Surrogate-model predictions

Within ML-estimated r2SCAN+rVV10, lutetium niobate (010) on top of Ca3VN3(100) is found to have an ideal work of separation (W_sep) of 1 J m-2.
Within ML-estimated r2SCAN+rVV10, iron(111) on top of Nb3B2(111) is found to have an ideal work of separation (W_sep) of 4.68 J m-2.
yttrium antimonide (100) on top of sodium iodide (110) was studied in ML-estimated r2SCAN+rVV10 (remark: this method failed a lab check: work of separation), where its ideal work of separation (W_sep) equals 0.34 J m-2.
Pb(001) on YVO4(100) (zircon structure) was studied in ML-estimated r2SCAN+rVV10 (remark: this method failed a lab check: a work of adhesion's change between two substrates), where its separation work equals 0.39 J m-2.
Within ML-estimated r2SCAN+rVV10, ilmenite-structured zinc metatitanate (10−14) with a platinum(111) overlayer (remark: this method failed a lab check: a work of adhesion's change between two substrates) is found to have a separation work of 1.19 J m-2.
cadmium(0001) on top of platinum monogermanide (001) was studied in ML-estimated r2SCAN+rVV10, where its ideal work of separation (W_sep) equals 1.47 J m-2.
Within ML-estimated r2SCAN+rVV10, InGaO3(0001) on top of SrMg2Bi2(10-11) is found to have an ideal work of separation (W_sep) of 1.26 J m-2.
Within ML-estimated r2SCAN+rVV10, boron(10-11) on top of magnesium telluride (10-10) is found to have an ideal work of separation (W_sep) of 1.35 J m-2.
I41/amd Mo2N(001) on P212121 KAs(001) was studied in ML-estimated r2SCAN+rVV10 (remark: this method failed a lab check: work of separation), where its ideal work of separation (W_sep) equals 0.53 J m-2.
Within ML-estimated r2SCAN+rVV10, SrZnF4(001) on top of potassium zinc fluoride (100) is found to have an ideal work of separation (W_sep) of 0.73 J m-2.
Within ML-estimated r2SCAN+rVV10, Fd-3m YPt2(110) on Aem2 Ta3S2(010) is found to have an ideal work of separation (W_sep) of 1.48 J m-2.
Within ML-estimated r2SCAN+rVV10, iron(110) on top of BaMg2Bi2(10-11) (remark: this method failed a lab check: work of separation) is found to have an ideal work of separation (W_sep) of 1.48 J m-2.
rock salt-structured calcium oxide (110) with a thallium(0001) overlayer was studied in ML-estimated r2SCAN+rVV10 (remark: this method failed a lab check: a work of adhesion's change between two substrates), where its separation work equals 0.9 J m-2.
Within ML-estimated r2SCAN+rVV10, titanium monoselenide (10-10) on top of AgScSe2(10-14) (remark: this method failed a lab check: work of separation) is found to have an ideal work of separation (W_sep) of 0.59 J m-2.
tetragonal molybdenum dioxide (001) on top of zinc fluoride (100) was studied in ML-estimated r2SCAN+rVV10 (remark: this method failed a lab check: work of separation), where its ideal work of separation (W_sep) equals 1.21 J m-2.
Within ML-estimated r2SCAN+rVV10, Nb3S4(10-10) on top of aluminum diboride (10-11) is found to have an ideal work of separation (W_sep) of 1.67 J m-2.